Al0.67B0.27Si0.06O0.78N0.5 glass; ML-r²SCAN with HSE06's shift (remark: a learned potential made the glass; this method failed a lab check); predicted Tauc band gap: 5.00 eV
tetragonal SrRuO3(110) surface (I4/mcm, no. 140); ML-DFT-r2SCAN; surface energy per unit area: 1.34 J/m^2